Rough figures, taken from calculations and perturbed at random.

Note on Cu as an interstitial at the interface of In0.25Ga0.75As on GaAs(001) (1.56×10¹⁴ per cm²): segregation energy from bulk In0.25Ga0.75As with approximate r2SCAN meta-GGA is 0.12 eV.
The association energy (Fermi level in the middle of the gap, positive means attraction) for an oxygen atom occupying a nitrogen lattice site neighboring a carbon atom occupying a nitrogen lattice site in c-boron nitride, according to approximate HSE06 hybrid DFT, is 1.0 eV.
This section concerns interstitial silver (Ag_{i}) diffusion in rutile tin(IV) oxide (charge state +1), whose [0 0 1] migration barrier in approximate r2SCAN meta-GGA is about 0.24 eV.
System: Ga2S3(010) covered by HfS2(0001); functional: approximate r2SCAN+rVV10 with HSE06 band edges; conduction band lineup (film measured from the substrate): -2.15 eV.
For reference, the approximate r2SCAN+rVV10 with HSE06 band edges valence band lineup (bottom layer measured from the top layer) for monolayer Sb2Te2Se stacked on monolayer BiI3 (remark: this method failed a lab check: barrier for holes) is about -1.7 eV.
This section concerns interstitial silicon (Si_{i}) diffusion in rhombohedral yttrium oxide fluoride (charge state 0) (remark: In r2SCAN a form with the displaced host atom further from the guest, or the host further rearranged, lies up to 0.4 eV below the lowest compact form; In r2SCAN the search met a form with two or more host atoms on other elements' sites, 1.7 eV under the path's top), whose E_mig within the (0 0 1) plane in approximate r2SCAN meta-GGA is about 1.24 eV.
For reference, the approximate r2SCAN with HSE06 band edges hole injection barrier for CdTe(001) covered by VPt (remark: this method failed its lab check) is 0.65 eV.
The GB segregation free energy obtained with approximate r2SCAN meta-GGA for F-doped Ni at 700 K is -1.39 eV.
Note that the approximate r2SCAN+rVV10 with HSE06 band edges hole injection barrier for Fm-3m LaMg3(100) on I4/mmm Bi2O2Se(112) (remark: this method failed a lab check: a barrier's change between two metals on one substrate) is about 1.52 eV.
Next is V_{B}-mediated Mg_{B} diffusion in zinc-blende boron monoarsenide (charge state -4) (remark: The guest and the vacancy have formal charges of one sign, so they may repel, and be kept together only by the definition; The r2SCAN search in 216 sites also met a path whose top is at only about 3.3 eV; The program warned of excitonic_instability at the lowest form or on the highest hop, so an electronic state may not be the lowest; At the highest saddle the closed shell isn't the lowest electronic state; In r2SCAN a state with 2 unpaired electrons is lower at the lowest form or the saddle, and no path was calculated in it), where approximate r2SCAN meta-GGA puts the Em (3D) at 3.7 eV.
What does approximate r2SCAN with HSE06 band edges give for the hole injection barrier of a crystalline Ti3Os/HfO2 stack, interfacial oxygen 7 nm⁻² (remark: a learned potential made the glass; doubtful)? 4.0 eV.
This section concerns the oxygen self-interstitial neighboring the oxygen self-interstitial in hexagonal lanthanum sesquioxide, whose metastable charge-state transition level (-2/-3) under the CBM in approximate HSE06 hybrid DFT is about 3.72 eV.
Approximate HSE06 hybrid DFT | a silicon atom occupying an indium lattice site neighboring a fluorine atom occupying an oxygen lattice site in bixbyite diindium trioxide (Ia-3) | association energy (neutral pair from neutral constituents, positive means attraction) | -0.06 eV
Approximate r2SCAN meta-GGA predicts the segregation energy from bulk In0.25Ga0.75As for Al in place of Ga or In at the interface of In0.25Ga0.75As on GaAs(001) (1.56×10¹⁴ per cm²) to be 0.0 eV.
